ML estimates:

Li3Y3Sc3Tl3Ni (space group P2) by ML-r²SCAN, quasi-harmonic to first order → average linear CTE at room temperature (r2SCAN) 14.4 ×10⁻⁶ K⁻¹
La2Ga2Sn3 (space group C2/m) by ML-r²SCAN, quasi-harmonic to first order → average linear CTE at room temperature (r2SCAN) 14.2 ×10⁻⁶ K⁻¹